Approximate values from a learned model for real and hypothetical materials:

* PtAl2 on a GaAs(110) substrate: ML-r2SCAN with HSE06 band edges (remark: this method failed a lab check) barrier height ΦBn 0.70 eV
* Tl on amorphous Al2O3: ML-r²SCAN (remark: a learned potential made the glass; this method failed a lab check) Φm,eff 3.74 eV